- SrNaS₃ (P2₁/c, no. 14), (001)-oriented surface: ML-r2SCAN surface energy per unit area 0.38 J/m^2
- melt-quenched amorphous 57.5Al₂O₃-25.2PbO-17.3SiO₂ (mol%): ML-r2SCAN (remark: a learned potential made the glass) static relative permittivity εr 9.7
- K2ZrAs2O6 (P-3m1): ML-r²SCAN+rVV10 rigidity modulus 32.1 GPa
- Sr₃In₂Sn₂ (Immm, no. 71): ML-r2SCAN plasma frequency 2.41 eV
- CaCdBe(TeO4)F4 (I-4m2): ML-HSEsol estimated VBM–CBM gap 4.49 eV
- Hf₂TiSiO₈ (I4̄, no. 82): ML-r2SCAN static dielectric constant 20.4
- Cr(110)/1L HfSe₂ junction: ML-r²SCAN+rVV10 unrelaxed work of separation W_sep 1.88 J/m^2
- ZnTe(110) with an AlInN₂(100) [wurtzite (11-20)] overlayer: ML-r²SCAN+rVV10 (remark: this method failed a lab check) work of interfacial separation 0.82 J/m^2